Estimated by a model fitted to DFT

compound; theory; remark; work of separation [J m⁻²]
Pd₄S (100) on a HfMo₂ (110) substrate; ML-predicted r2SCAN+rVV10; -; 5
Co₂AlSi₂ (0001) on a CeO₂ (111) substrate; ML-predicted r2SCAN+rVV10; this method failed a lab check: work of separation; 2.45
BaAg₅ (0001) on a ZrS₂ (0001) substrate; ML-predicted r2SCAN+rVV10; this method failed a lab check: work of separation; 0.97
Pm-3m PrCd(110) on P21/c MoO2(100); ML-predicted r2SCAN+rVV10; -; 2.28